Surrogate-model predictions

Within ML-predicted r2SCAN+rVV10, TlCl(110) on PtO₂(010) is found to have a work per unit area to separate the interface into two free surfaces of 1.1 J/m2.
Within ML-predicted r2SCAN+rVV10, TiSe₂(0001) on CaSO₄(100) (remark: this method failed a lab check: work of separation) is found to have a work per unit area to separate the interface into two free surfaces of 0.3 J/m2.